Machine-learning estimates (not first-principles results):

Compound & Method & Remark & Electron Schottky barrier [eV] \\
\hline
1L-GeSe supported on CoSi₂ (111) & ML-r2SCAN+rVV10 with HSE06 band edges & this method failed a lab check & 1.16 \\
1L-Bi₂Te₃ supported on W (111) & ML-r2SCAN+rVV10 with HSE06 band edges & this method failed a lab check & -0.69 \\
1L-MoSSe (S side down) supported on Rh (100) & ML-r2SCAN+rVV10 with HSE06 band edges & this method failed a lab check & 0.75 \\
monolayer SnO on Mg(0001) & ML-r2SCAN+rVV10 with HSE06 band edges & this method failed a lab check & 1.48 \\
1L-MoSSe (Se side down) supported on Cd (101̄0) & ML-r2SCAN+rVV10 with HSE06 band edges & this method failed a lab check & 0.68 \\
monolayer WSi2N4 on Ni(111) & ML-r2SCAN+rVV10 with HSE06 band edges & this method failed a lab check & 0.78 \\
1L-HfS₂ supported on Ir (110) & ML-r2SCAN+rVV10 with HSE06 band edges & this method failed a lab check & 0.60 \\
1L-PtSe₂ supported on TiN (110) & ML-r2SCAN+rVV10 with HSE06 band edges & this method failed a lab check & 0.80 \\
1L-HfSe₂ supported on NbS₂ & ML-r2SCAN+rVV10 with HSE06 band edges & this method failed a lab check & 1.19 \\
monolayer WSi2N4 on Rh(111) & ML-r2SCAN+rVV10 with HSE06 band edges & this method failed a lab check & 1.37 \\
1L-SnO supported on ZrTe₂ & ML-r2SCAN+rVV10 with HSE06 band edges & this method failed a lab check & 2.71 \\
monolayer GeSe on Re(0001) & ML-r2SCAN+rVV10 with HSE06 band edges & this method failed a lab check & 0.90 \\
1L-PdS₂ supported on Ti₃C₂Cl₂ & ML-r2SCAN+rVV10 with HSE06 band edges & this method failed a lab check & 0.64 \\
monolayer SnO on ZrSiSe & ML-r2SCAN+rVV10 with HSE06 band edges & this method failed a lab check & 2.33 \\
1L-GaSe supported on VTe₂ & ML-r2SCAN+rVV10 with HSE06 band edges & this method failed a lab check & 1.42 \\
1L-WSSe (S side down) supported on Hf (0001) & ML-r2SCAN+rVV10 with HSE06 band edges & this method failed a lab check & 0.76 \\
1L-α-In₂Se₃ (tetrahedral In down) supported on Sc (0001) & ML-r2SCAN+rVV10 with HSE06 band edges & this method failed a lab check & 0.42 \\
monolayer BiOI on Sn(100) & ML-r2SCAN+rVV10 with HSE06 band edges & this method failed a lab check & -0.34 \\
1L-SnS₂ supported on As (011̄2) & ML-r2SCAN+rVV10 with HSE06 band edges & this method failed a lab check & 0.22 \\
1L-Bi₂Se₃ supported on TaC (100) & ML-r2SCAN+rVV10 with HSE06 band edges & this method failed a lab check & -0.89 \\
1L-SnSe₂ supported on VS₂ & ML-r2SCAN+rVV10 with HSE06 band edges & this method failed a lab check & 0.50 \\
monolayer ZrNCl on RhTe2 & ML-r2SCAN+rVV10 with HSE06 band edges & this method failed a lab check & 0.50 \\
monolayer WS2 on Sb(0001) & ML-r2SCAN+rVV10 with HSE06 band edges & this method failed a lab check & 0.40 \\
1L-PbI₂ supported on Cu (111) & ML-r2SCAN+rVV10 with HSE06 band edges & this method failed a lab check & -0.14 \\
monolayer α-In2Se3 (octahedral In down) on Cu(111) & ML-r2SCAN+rVV10 with HSE06 band edges & this method failed a lab check & -0.49 \\
1L-PdS₂ supported on CoSi₂ (111) & ML-r2SCAN+rVV10 with HSE06 band edges & this method failed a lab check & 0.76 \\
1L-GaSe supported on NbS₂ & ML-r2SCAN+rVV10 with HSE06 band edges & this method failed a lab check & 2.46 \\
monolayer ZrSe3 on ZrC(100) & ML-r2SCAN+rVV10 with HSE06 band edges & this method failed a lab check & 0.40 \\
monolayer ZrS2 on HfTe2 & ML-r2SCAN+rVV10 with HSE06 band edges & this method failed a lab check & 0.26 \\
1L-GeSe supported on TiC (100) & ML-r2SCAN+rVV10 with HSE06 band edges & this method failed a lab check & 1.25 \\
monolayer ZrNCl on ZrC(100) & ML-r2SCAN+rVV10 with HSE06 band edges & this method failed a lab check & 0.05 \\
1L-ZrNCl supported on PdTe₂ & ML-r2SCAN+rVV10 with HSE06 band edges & this method failed a lab check & 0.28 \\